{"compound": "single-layer PdS2 on a Td-MoTe2 electrode", "method": "ML-r2SCAN+rVV10 with HSE06 band edges", "remark": "this method failed a lab check", "electron barrier [eV]": 0.8}
{"compound": "interface between VAl and amorphous Al2O3", "method": "ML-r²SCAN", "remark": "a learned potential made the glass; this method failed a lab check", "effective work function [eV]": 3.8}
{"compound": "LaMgAlCoPd2", "space_group": "P-42m", "method": "ML-r²SCAN", "bulk modulus [GPa]": 90}
{"compound": "Ca2CeHfO6", "space_group": "#62", "system": "(100) facet, from the bulk band edges", "method": "ML-HSE", "ionization energy [eV]": 6.9}
{"compound": "a-Hf0.63B0.32Y0.05Ox", "method": "ML-r2SCAN with HSE06's shift", "remark": "a learned potential made the glass; this method failed a lab check", "predicted Tauc gap [eV]": 5.7}
{"compound": "MnSi4Sn3", "space_group": "#12", "method": "ML-GGA-PBEsol", "bulk modulus [GPa]": 78}
{"compound": "a-Si–O–H (63 at.% Si, 8 at.% O and 29 at.% H, ρ = 1.941 g/cm³)", "method": "ML-r²SCAN", "remark": "a learned potential made the glass", "static dielectric constant": 10}
{"compound": "VNi2 on c-BN(001)", "method": "ML-r²SCAN", "interface energy [J/m²]": 3.7}
{"compound": "In0.375Al0.0625Ga0.5625P/In0.3125Al0.4375Ga0.25As0.5Sb0.5 on InAs(001)", "method": "ML-HSE06 + SOC", "remark": "this method failed a lab check", "hole barrier from the first layer into the second [eV]": -0.2}
{"compound": "Cr3VO6", "space_group": "R32", "system": "Cr on V's site", "method": "ML-r2SCAN with HSE06 band edges", "remark": "further charges may be stable", "transition level above valence band (+1/0) [eV]": 1.0}
{"compound": "Fe4Rh", "space_group": "#139", "system": "neutral V_{Rh} defect, Rh-rich", "method": "ML-r²SCAN", "defect formation energy [eV]": 2.4}
{"compound": "zinc silicate phase IV", "method": "ML-r²SCAN", "hole mass [m_e]": 5}
{"compound": "Mo3SbTe3", "space_group": "#176", "system": "(10-10) facet", "method": "ML-r²SCAN", "surface energy [J/m2]": 0.1}
{"compound": "B5Co11Pd6Zn2", "space_group": "#131", "method": "ML-GGA-PBEsol", "phonon-limited resistivity at 300 K [μΩ cm]": 31}
{"compound": "CeTaO3F3", "space_group": "Pnma", "method": "ML-r²SCAN", "bulk modulus [GPa]": 104}
{"compound": "N8NbTi7", "space_group": "#166", "method": "ML-r2SCAN, quasi-harmonic to first order", "mean linear thermal expansion at 300 K by r2SCAN [10⁻⁶/K]": 8}